Machine-learning estimates, not calculations

surrogate HSE06 gives the nearest-neighbour configuration of a single O interstitial and one F atom in an interstitial position in β-Ga2O3 (remark: shallow levels aren't counted) a CBM-referenced depth of ε(+2/+1) of 3.98 eV.
estimated HSE06 gives substitutional Se on the O site in the first coordination shell of the Hf vacancy in polar orthorhombic HfO2 a pair binding energy for a Fermi level at the host's own trapped hole's level of 6.19 eV.
ML-estimated HSE06 predicts that substitutional W on the Hf sublattice paired with a Li interstitial in HfZrO4 (space group Pc) (an ordered alloy) (remark: shallow levels aren't counted) has a +1/0 charge-state transition energy above the VBM of 4.5 eV.
ML-predicted HSE06 predicts that the Sb_Si-Sc_C pair in 4H-SiC has a complex binding energy for total charge 0 of 0.82 eV.
surrogate HSE06 predicts that a complex of substitutional B on the Ga sublattice and a Si atom occupying a N site in wurtzite GaN (remark: shallow levels aren't counted) has a depth of the +5/+4 level below the CBM of 3 eV.
ML-estimated HSE06 predicts that the Si_C-Sn_C complex in C (space group Fd-3m) (remark: shallow levels aren't counted) has a location of ε(+2/+1) above the valence band edge of 0.2 eV.
ML-HSE06 gives a complex of Bi substituting for Ge and an extra, interstitial N atom in germanium (remark: shallow levels aren't counted) a +1/0 level relative to the VBM of 0.15 eV.
estimated HSE06 gives a potassium atom at an interstitial site beside aluminum at a molybdenum site in 2H-MoS2 (space group P63/mmc) a neutral binding energy of 2.08 eV.
ML-estimated HSE06 predicts that one S atom in place of a host O atom and the Na_i defect side by side in InGaZnO4 (space group P2/m) (an ordered alloy) (remark: shallow levels aren't counted) has a ε(+3/+1) referenced to the valence band edge of 0.81 eV.
ML-estimated HSE06 gives Ti substituting for B as a nearest neighbour of one H atom in an interstitial position in h-BN (space group P63/mmc) (remark: shallow levels aren't counted) a E_C − ε(0/-1) of 0.89 eV.
ML-HSE06 gives a complex of hafnium in place of one silicon atom and strontium at a silicon site in α-quartz SiO2 a binding energy of the complex formed via Hf_Si(0) + Sr_Si(-2) → Hf_Si–Sr_Si(-2) of 0.11 eV.
estimated HSE06 predicts that Hf on Al's site next to Zn on Al's site in θ-Al2O3 (space group C2/m) (remark: shallow levels aren't counted) has an energy of the -1/-2 transition above the valence band top of 6.19 eV.
ML-predicted HSE06 gives the Mg_Zr-Ni_Zr pair in monoclinic ZrO2 (space group P21/c) (remark: shallow levels aren't counted) a transition level above valence band (-1/-2) of 1.73 eV.
ML-HSE06 gives a single Mo atom replacing W next to As on the W sublattice in bulk 2H-WS2 a binding energy for all-neutral constituents of -0.15 eV.
estimated HSE06 gives Nb on Al's site next to O on N's site in wurtzite AlN (space group P63mc) (remark: shallow levels aren't counted) a (0/-1) level measured from the valence band maximum of 4.58 eV.
ML-predicted HSE06 predicts that a nearest-neighbor pair of a S_O substitution and Be replacing a La atom in hexagonal La2O3 has a fixed-charge binding energy for Be_La(-1) + S_O(+6) → Be_La–S_O(+5) of 3.59 eV.